Machine-learning estimates, not calculations

Calculations on P6$_{3}$/mmc Dy(10$\bar{1}$0) on a Pm$\bar{3}$n Nb$_{3}$Sn(110) substrate with ML-predicted r2SCAN+rVV10 yield a work of separation of 3.13 J m-2.
With ML-predicted r2SCAN+rVV10, we obtain for P21212 Pd7Se4(110) on Fm-3m Rb2Te(111) (remark: this method failed a lab check: work of separation) a work of separation of 0.73 J m-2.
With ML-predicted r2SCAN+rVV10, we obtain for R$\bar{3}$c Ni$_{3}$C(10$\bar{1}$4) on a P6/mmm ThIr$_{5}$(0001) substrate a work of separation of 4.61 J m-2.
Calculations on P63/m Nb3S4(11-20) on Fm-3m Co2FeSi(111) with ML-predicted r2SCAN+rVV10 yield a work of separation of 2.2 J m-2.
With ML-predicted r2SCAN+rVV10, we obtain for Pnma CaZrO$_{3}$(010) on a Fm$\bar{3}$m CdF$_{2}$(110) substrate a work of separation of 1.6 J m-2.
With ML-predicted r2SCAN+rVV10, we obtain for P4/mmm MnIr(112) on I4/mcm W2B(001) a work of separation of 5.14 J m-2.
Calculations on F$\bar{4}$3m SiGe(110) on an Amm2 KNbO$_{3}$(010) substrate with ML-predicted r2SCAN+rVV10 yield a work of separation of 1.48 J m-2.
Calculations on I4$_{1}$/amd HfSiO$_{4}$(100) on a Fm$\bar{3}$m LiI(110) substrate with ML-predicted r2SCAN+rVV10 yield a work of separation of 1.08 J m-2.
With ML-predicted r2SCAN+rVV10, we obtain for Pm-3m NbRh3(100) on Pm-3m TiIr3(100) a work of separation of 7.38 J m-2.
With ML-predicted r2SCAN+rVV10, we obtain for P4/mbm Hf3Ge2(111) on P-3m1 CaZn2P2(10-11) (remark: this method failed a lab check: work of separation) a work of separation of 1.84 J m-2.
With ML-predicted r2SCAN+rVV10, we obtain for Fm-3m Cu(111) on P-6m2 WN(10-10) a work of separation of 1.97 J m-2.
Calculations on I4$_{1}$/amd LuPO$_{4}$(110) on an I4$_{1}$/amd ZrSiO$_{4}$(110) substrate with ML-predicted r2SCAN+rVV10 yield a work of separation of 1.36 J m-2.
With ML-predicted r2SCAN+rVV10, we obtain for I4/mcm Fe$_{2}$B(101) on a Pmc2$_{1}$ AlGaN$_{2}$(010) [wurtzite (10-10)] substrate (remark: this method failed a lab check: work of separation) a work of separation of 2.35 J m-2.
Calculations on I4$_{1}$/a BaWO$_{4}$(001) on an Ibam SiSe$_{2}$(110) substrate with ML-predicted r2SCAN+rVV10 yield a work of separation of 0.21 J m-2.
With ML-predicted r2SCAN+rVV10, we obtain for Pm$\bar{3}$m TiRu(100) on a Cc Cu$_{2}$SnS$_{3}$(010) substrate (remark: this method failed a lab check: work of separation) a work of separation of 3.29 J m-2.
With ML-predicted r2SCAN+rVV10, we obtain for F$\bar{4}$3m NiMnSb(111) on a P6/mmm ScB$_{2}$(11$\bar{2}$0) substrate a work of separation of 3.42 J m-2.